* Mn6CoO8 in Fm-3m: ML-r2SCAN+U μ_0M_s 0.301 T